compound, symmetry, method, result
Sr2CaTi3O9, P4/mmm, ML-r²SCAN, effective hole mass parallel to the ab plane 1.96 m_e
In0.375Al0.5Ga0.125As0.1875P0.8125/AlP0.625Sb0.375 on GaAs(001), -, ML-HSE06 + SOC, predicted Eg(AlP0.625Sb0.375) 1.33 eV